ML-r2SCAN+rVV10 predicts that Pmmn RuB2 (001) on a Fd-3m Ge (110) substrate (remark: this method failed a lab check) has a work of separation of 2.62 J/m². ML-r2SCAN+rVV10 predicts that P4_2/nmc Nb4O5 (201) on a Pm-3m NdCd (111) substrate (remark: this method failed a lab check) has a work of separation of 2.32 J/m². ML-r2SCAN+rVV10 predicts that P-6m2 ZrTe(10-11) on Fm-3m ZrN(100) (remark: this method failed a lab check) has a work of separation of 2.01 J/m². ML-r2SCAN+rVV10 gives Fd-3m Ge (111) on a Fm-3m Mg2Sn (110) substrate, coincidence cell 2 (remark: this method failed a lab check) a work of separation of 1.48 J/m². ML-r2SCAN+rVV10 predicts that R-3m LiCoO2 (0001) on an I4/mmm Ca4Bi2O (001) substrate (remark: this method failed a lab check) has a work of separation of 1.09 J/m². ML-r2SCAN+rVV10 predicts that Im-3m Li (100) on a Fm-3m NiO (100) substrate (remark: this method failed a lab check) has a work of separation of 1.86 J/m². ML-r2SCAN+rVV10 gives P-3m1 CaO2H2(0001) on P4/mmm TiAl(101) (remark: this method failed a lab check) a work of separation of 0.72 J/m². ML-r2SCAN+rVV10 gives I4/mmm VNi3 (112) on a P-3m1 Ge2Sb2Te5 (0001) substrate (remark: this method failed a lab check) a work of separation of 1.66 J/m². ML-r2SCAN+rVV10 predicts that Fm-3m LiBr (110) on a Fm-3m Cu (110) substrate, coincidence cell 2 (remark: this method failed a lab check) has a work of separation of 0.84 J/m². ML-r2SCAN+rVV10 gives Amm2 BaTiO3 (010) on a Fm-3m NbC (100) substrate (remark: this method failed a lab check) a work of separation of 1.23 J/m². ML-r2SCAN+rVV10 gives Fd-3m Fe3O4 (100) on an Im-3m Ir3Ge7 (100) substrate (remark: this method failed a lab check) a work of separation of 1.76 J/m². ML-r2SCAN+rVV10 predicts that I-42m Ag2BaGeS4 (100) on a P6_3/mmc MoSe2 (0001) substrate (remark: this method failed a lab check) has a work of separation of 0.24 J/m². ML-r2SCAN+rVV10 predicts that Fm-3m Rh (100) on a P4/mmm FePt (101) substrate (remark: this method failed a lab check) has a work of separation of 4.94 J/m². ML-r2SCAN+rVV10 predicts that P-4m2 InGaAs2 (100) [zincblende (110)] on a Pnma SrHfO3 (010) substrate (remark: this method failed a lab check) has a work of separation of 0.85 J/m². ML-r2SCAN+rVV10 gives Fm-3m NaF (100) on a Fm-3m SnTe (100) substrate (remark: this method failed a lab check) a work of separation of 0.24 J/m². ML-r2SCAN+rVV10 predicts that F-43m ErAuSn (110) on a R-3c AlF3 (01-12) substrate (remark: this method failed a lab check) has a work of separation of 0.84 J/m². ML-r2SCAN+rVV10 gives P-3m1 CaCd2As2 (0001) on a P4mm BaTiO3 (100) substrate (remark: this method failed a lab check) a work of separation of 0.92 J/m². ML-r2SCAN+rVV10 predicts that I4/mmm Pt2Si(101) on Fm-3m GeTe(110) (remark: this method failed a lab check) has a work of separation of 1.41 J/m². ML-r2SCAN+rVV10 predicts that P6_3/mmc AuSn (0001) on a P2_1/c La2Si2O7 (011) substrate, coincidence cell 2 (remark: this method failed a lab check) has a work of separation of 0.79 J/m². ML-r2SCAN+rVV10 gives R-3m LaSb5O12(10-14) on P-4m2 InGaAs2(100) [zincblende (110)] (remark: this method failed a lab check) a work of separation of 0.95 J/m². ML-r2SCAN+rVV10 predicts that Fm-3m LaS(100) on F-43m AgI(100) (remark: this method failed a lab check) has a work of separation of 0.95 J/m². ML-r2SCAN+rVV10 gives P-4m2 InGaP2(100) [zincblende (110)] on Immm K2PtS2(011) (remark: this method failed a lab check) a work of separation of 0.38 J/m². ML-r2SCAN+rVV10 predicts that C2/c VS4(010) on Fm-3m Rb2Te(111) (remark: this method failed a lab check) has a work of separation of 0.18 J/m². ML-r2SCAN+rVV10 gives I41/amd YSi2(001) on Fd-3m LaNi2(100) (remark: this method failed a lab check) a work of separation of 3.27 J/m².